Output of a DFT surrogate for materials that may not exist (not calculations).

LaSc<sub>x</sub>In<sub>1−x</sub>O<sub>3</sub> (x = 0.75)/KTa<sub>x</sub>Nb<sub>1−x</sub>O<sub>3</sub> (x = 0.5) heterostructure on a (001) GdScO<sub>3</sub> substrate by an ML model of a dielectric-dependent hybrid+SOC (remark: this method failed a lab check) -> CBO (KTa<sub>0.5</sub>Nb<sub>0.5</sub>O<sub>3</sub> relative to LaSc<sub>0.75</sub>In<sub>0.25</sub>O<sub>3</sub>) -3.26 eV
HoPdP (holmium palladium phosphide) [P4/nmm, #129], Ho–Pd antisite pair, charge: 0 by ML-r²SCAN -> formation energy of a close antisite pair 4.28 eV
Pa-3 PdAs2(100) on P21/c Mg3P2O8(011) by ML-r2SCAN+rVV10 with HSE06 band edges (remark: this method failed a lab check) -> barrier height Φ<sub>Bn</sub> 3.40 eV
ZnAl<sub>2</sub>O<sub>4</sub>(111) (Fd-3m) on a LiO(10-10) (P6<sub>3</sub>/mmc) substrate by ML-r2SCAN+rVV10 with HSE06 band edges -> VBO (ZnAl<sub>2</sub>O<sub>4</sub> relative to LiO) -0.22 eV
La5Te6 [C2/m] by ML-r2SCAN, quasi-harmonic to first order -> direction-averaged linear expansion coefficient α<sub>L</sub>(300 K) computed with the r2SCAN functional 11.1 ×10⁻⁶ K⁻¹
Sr<sub>4</sub>SiGe<sub>3</sub>S<sub>12</sub>O<sub>48</sub> [C2] by ML-r²SCAN -> high-frequency dielectric constant 2.52
Ti<sub>2</sub>CoAl(103) slab [P4/mmm] by ML-r²SCAN -> workfunction 4.13 eV
Eu<sub>5</sub>Ge<sub>3</sub>O<sub>12</sub>Cl [P-1] by ML-r²SCAN -> enthalpy of formation -2.74 eV atom⁻¹